Surrogate-model predictions

With ML-estimated r2SCAN, we obtain for As substituting Si and migrating via a Si vacancy in the +2 charge state in 3C-SiC a kinetic barrier to long-range diffusion of 6.02 eV.

Calculations on the Al_Ge-Fe_i complex in germanium with surrogate HSE06 yield a binding energy for all-neutral constituents of 1.03 eV.